1. amorphous Al0.9Sm0.1O0.6N0.6 on GaN: ML-r2SCAN with hybrid band edges (remark: a learned potential made the glass; this method failed a lab check; 4f levels left out) electron barrier 1.54 eV
2. a-Ti$_{0.6}$Al$_{0.4}$O$_{1.31}$N$_{0.33}$ in contact with 4H-SiC: ML-r2SCAN with hybrid band edges (remark: a learned potential made the glass; this method failed a lab check) electron barrier -0.50 eV